Approximate values from a learned model for possibly hypothetical materials (not first-principles results):

When FrNa4TlSi5Se13 [P-1] is calculated with ML-r2SCAN+rVV10 shifted to the HSE06 gap, the ideal solar cell efficiency for a 0.5 μm thick absorber with direct absorption only is 1.9 %.

We ran ML-r2SCAN+U shifted to the HSE06 gap on InBrF2 [Cmcm] and found that its ideal solar cell efficiency for a 0.5 μm thick absorber with direct absorption only is 0.5 %.

We ran ML-r2SCAN shifted to the HSE06 gap on NaYH3BP2O10 [C2/c] and found that its ideal solar cell efficiency for a 0.5 μm thick absorber with direct absorption only is 0.0 %.

We ran ML-r2SCAN+rVV10 shifted to the HSE06 gap on C8H10AsLiO10 [P-1] and found that its ideal solar cell efficiency for a 0.5 μm thick absorber with direct absorption only is 0.4 %.